Surrogate-model predictions

compound; symmetry; case; method; result
h-BN; -; Ag(B)-Cl(N); ML-predicted HSE06; binding energy (Ag(B)′′ + Cl(N)× → (Ag(B)-Cl(N))′′, energy cost of separating the pair) 2.58 eV
CuAu-I ordered InGaAs2; -; Be(Ga)-F(As), compositionally ordered alloy; estimated HSE06; binding energy (Be(Ga)′ + F(As)•• → (Be(Ga)-F(As))•, energy cost of separating the pair) 0.98 eV
2H-WSe2; -; Al(W)-O(Se); ML-HSE06; binding energy (Al(W)× + O(Se)× → (Al(W)-O(Se))×, energy cost of separating the pair) 0.44 eV
In1 P1; -; Re(In)-Cr(i); ML-predicted HSE06; binding energy (Re(In)× + Cr(i)• → (Re(In)-Cr(i))•, energy cost of separating the pair) 0.66 eV
Al1 As1; -; Cd(Al)-Sr(Al); ML-HSE06; binding energy (Cd(Al)′ + Sr(Al)• → (Cd(Al)-Sr(Al))×, energy cost of separating the pair) 0.35 eV
zinc-blende SiGe; -; Ag(Ge)-Sb(Si), compositionally ordered alloy; estimated HSE06; binding energy (Ag(Ge)′ + Sb(Si)• → (Ag(Ge)-Sb(Si))×, energy cost of separating the pair) 0.76 eV
zinc-blende ZnS; F-43m; Ba(Zn)-P(S); estimated HSE06; binding energy (neutral defects, energy cost of separating the pair) 0.3 eV
zinc-blende GaAs; F-43m; B on Ga's site next to Cd on Ga's site; estimated HSE06; binding energy (neutral defects, energy cost of separating the pair) 0.11 eV
low quartz (SiO2); -; Ge(Si)-N(i); ML-estimated HSE06; binding energy (Ge(Si)× + N(i)× → (Ge(Si)-N(i))×, energy cost of separating the pair) 0.12 eV
theta-Al2O3; -; Si(Al)-Co(i); ML-HSE06; binding energy (Si(Al)′ + Co(i)× → (Si(Al)-Co(i))′, energy cost of separating the pair) 1.14 eV
baddeleyite-type HfO2; -; C(Hf)-Si(O); ML-predicted HSE06; binding energy (neutral defects, energy cost of separating the pair) 3.84 eV
C; Fd-3m; Al on C's site next to Cl on C's site; estimated HSE06; binding energy (Al(C)′ + Cl(C)× → (Al(C)-Cl(C))′, energy cost of separating the pair) 1.52 eV
O1 Zn1; -; In(Zn)-Nb(Zn); ML-HSE06; binding energy (Fermi level at the valence band maximum, energy cost of separating the pair) -1.28 eV
C-type Y2O3; -; In(Y)-H(i); ML-predicted HSE06; binding energy (neutral defects, energy cost of separating the pair) 0.36 eV
Ga1 N1; -; Be(i)-Na(i); ML-predicted HSE06; binding energy (Fermi level at the conduction band minimum, energy cost of separating the pair) -0.13 eV
Hf1 O4 Zr1; Pc; Al(Zr)-F(i), compositionally ordered alloy; ML-predicted HSE06; binding energy (Al(Zr)′ + F(i)′ → (Al(Zr)-F(i))′′, energy cost of separating the pair) 0.19 eV
4H-SiC; P63mc; P on Si's site next to interstitial Li; surrogate HSE06; binding energy (P(Si)• + Li(i)• → (P(Si)-Li(i))••, energy cost of separating the pair) -0.43 eV
rhombohedral LaAlO3; -; Sc(La)-v(O); surrogate HSE06; binding energy (Sc(La)× + v(O)× → (Sc(La)-v(O))×, energy cost of separating the pair) 0.07 eV
2H-WS2; P6_3/mmc; Se(S)-v(W); ML-estimated HSE06; binding energy (Se(S)× + v(W)′′′ → (Se(S)-v(W))′′′, energy cost of separating the pair) 0.16 eV
Ga1 In1 O4 Zn1; P2/m; Be(Ga)-W(In), compositionally ordered alloy; ML-HSE06; binding energy (neutral defects, energy cost of separating the pair) 2.54 eV
Si; -; Co(i)-Mn(i); ML-predicted HSE06; binding energy (Co(i)• + Mn(i)× → (Co(i)-Mn(i))•, energy cost of separating the pair) 0.47 eV
alpha-SnO; P4/nmm; Si on Sn's site next to Ti on Sn's site; ML-estimated HSE06; binding energy (Si(Sn)× + Ti(Sn)× → (Si(Sn)-Ti(Sn))×, energy cost of separating the pair) 0 eV
sinoite (Si2N2O); -; Se(O)-Ta(Si); estimated HSE06; binding energy (Se(O)× + Ta(Si)′ → (Se(O)-Ta(Si))′, energy cost of separating the pair) 1.14 eV
bixbyite In2O3; Ia-3; Ga on In's site next to La on In's site; surrogate HSE06; binding energy (neutral defects, energy cost of separating the pair) 0.16 eV